Please note that all values here are machine-learned estimates of the indicated method's results, not actual calculations or measurements. Some random noise has been added.

Using ML-HSE06, we find that the binding energy (neutral pair relative to its separate neutral parts, positive if bound) for wurtzite AlN containing Sc substituting for Al and W on the Al sublattice as nearest neighbours is 0.93 eV.
Based on ML-HSE06, the binding energy (separated minus paired, all defects neutral) for one Cr atom in place of a host Zn atom and a single Pd atom replacing Zn in adjacent positions in the ZnS lattice is estimated at 2.1 eV.
The binding energy for substitutional Ag on the Sc site and a single Cr atom replacing Sc in adjacent positions in the Sc2O3 (Ia-3) lattice (remark: all defects neutral), according to ML-HSE06, is 1.62 eV.
Density functional theory with ML-HSE06 puts the binding energy (cost of moving the two defects far apart, all species neutral) for the O-on-Se substitution immediately neighbouring an added Ni atom on top of the layer in monolayer MoSe2 at 0.3 eV.
The entry for the nearest-neighbour configuration of an interstitial Pt atom and Fe on the Al sublattice in wurtzite AlN (remark: all defects neutral) records the ML-HSE06 binding energy as about 2.0 eV.
